amorphous Co66Si19Ta15 oxide | ML-r2SCAN+rVV10 (remark: a learned potential made the glass) | formation energy -2.3 eV/atom
Bi<sub>5</sub>La<sub>3</sub>O<sub>8</sub>I<sub>8</sub> in No. 35, Li<sub>Bi</sub> | an ML model of the study of a defect (r2SCAN+rVV10, against HSE06's band edges, with one trapped carrier's self-interaction removed) (remark: further charges may be stable) | defect's formation energy in mid-gap, under the growth that favours it 1.0 eV
Cu<sub>3</sub>ThGe<sub>2</sub>O<sub>12</sub> in No. 169, (10-11) surface plane | ML-r2SCAN | ionization energy 6.6 eV
TmNaS<sub>2</sub> in No. 166 | ML-r2SCAN+rVV10 (remark: without LO-TO splitting) | highest zone-center phonon frequency 287 cm-1
La3CrWO6S3 in P63/m | ML-HSE06 | estimated band gap 2.7 eV
melt-quenched amorphous (Al<sub>2</sub>O<sub>3</sub>)<sub>0.389</sub>(SiO<sub>2</sub>)<sub>0.403</sub>(MgO)<sub>0.208</sub> | ML-r2SCAN+rVV10 (remark: a learned potential made the glass) | density 2.9 g/cm³
amorphous Sb70Al30 oxide | ML-HSE06 (remark: a learned potential made the glass) | estimated gap with tail states 3.7 eV
melt-quenched amorphous As<sub>47</sub>Sb<sub>18</sub>Se<sub>11</sub>S<sub>24</sub> (at.%) | an ML model of a learned potential | density 4.3 g/cm³
ordered Mg<sub>0.75</sub>Hg<sub>0.25</sub>S in No. 121 | ML-r2SCAN+rVV10 | formation energy -1.3 eV/atom
MoScSbO<sub>6</sub> in No. 111 | ML-r2SCAN | electronic permittivity 5.5
Sn (100)/antifluorite-type Na<sub>2</sub>O (111) stack | ML-r2SCAN+rVV10 with HSE06 band edges | electron barrier 2.1 eV
Cs<sub>3</sub>P<sub>6</sub>N<sub>11</sub> in No. 100 | ML-PBEsol | bulk modulus 96 GPa